Surrogate-model predictions

ML-predicted HSE06 gives In on the Zr site paired with Si at a Zr site in monoclinic ZrO2 [P21/c] (remark: shallow levels aren't counted) a +2/+1 ionization level above the VBM of 0.3 eV.